* Cr2FeInN (Pmm2): ML-DFT (r2SCAN) mean sound speed 3.41 km s⁻¹
* SrCeN2 (P63/mmc, No. 194): ML-DFT (r2SCAN) average volume per atom 17.0 Å3/atom